{"formula": "P-3m1 ZrSe2(0001) on F-43m CdTe(110)", "xc": "ML-r²SCAN+rVV10 with HSE06 band edges", "band offset VBM(ZrSe2) − VBM(CdTe) [eV]": -0.34}
{"formula": "Te2PdO4", "sg": "P4/ncc, #130", "xc": "ML-r2SCAN", "remark": "without LO-TO splitting", "top zone-centre optical mode [1/cm]": 699}
{"formula": "junction between InAs1−xPx (x = 0.25) and AlAs1−xSbx (x = 0.125) on a (001) InAs substrate", "xc": "ML-HSE06+SOC", "remark": "this method failed a lab check", "band offset CBM(AlAs0.875Sb0.125) − CBM(InAs0.75P0.25) [eV]": 0.72}
{"formula": "Li8Mg3TiNiO10", "sg": "P-1, #2", "xc": "ML-r2SCAN", "static relative permittivity": 15.2}
{"formula": "Sr4BO6", "sg": "R-3c", "case": "B and Sr on each other's sites, charge: 0", "xc": "ML-r2SCAN", "total energy change on exchanging the positions of two nearby atoms [eV]": 4.07}
{"formula": "C12H23BrO4", "sg": "Cc, #9", "xc": "ML-r²SCAN+rVV10", "average electron effective mass [m_0]": 6.8}
{"formula": "Ru2Si in contact with Ge (001)", "xc": "ML-r²SCAN with HSE06 band edges", "remark": "this method failed a lab check", "Schottky barrier Φn [eV]": 0.62}
{"formula": "Mg2AsN3", "sg": "Cmc2_1, #36", "case": "Na interstitial", "xc": "an ML model of the study of a defect (r²SCAN, against HSE06's band edges, with one trapped carrier's self-interaction removed)", "remark": "further charges may be stable", "defect formation energy for a midgap Fermi level, minimized over the allowed atomic chemical potentials [eV]": 2.95}